| Formula | Method | Result |
|---|---|---|
| Fm-3m Li2Se(111) on P4/nmm Ba2OTe(001) | ML-r2SCAN+rVV10 with HSE06 band edges | valence band offset ΔEv (positive if lower in Ba₂OTe) -0.41 eV |
| P63/mmc SrAgP(0001) on Pnma Ca2Ge(001) | ML-r2SCAN+rVV10 with HSE06 band edges | valence band offset ΔEv (positive if lower in Ca₂Ge) -0.02 eV |
| film of Fm-3m PbS(100) on I4/mmm Ba₄As₂O(001), coincidence cell 2 | ML-r2SCAN+rVV10 with HSE06 band edges | valence band offset ΔEv (positive if lower in Ba₄As₂O) -0.02 eV |
| film of Fm-3m ThO₂(110) on I4₁/amd TiO₂(112) | ML-r2SCAN+rVV10 with HSE06 band edges | valence band offset ΔEv (positive if lower in TiO₂) 1.01 eV |